Formula; Symmetry; Functional; Predicted energy band gap [eV]
ZrPdF; P-62m; ML-hybrid DFT (HSE06); 0.00